Crystal & Theory & Remark & φ$_{Bn}$ [eV] \\
\hline
P6/mmm YSi2(10-10) on I-42m Ag2ZnSnS4(110) & ML-r2SCAN+rVV10 with HSE06 band edges & this method failed a lab check & 0.33 \\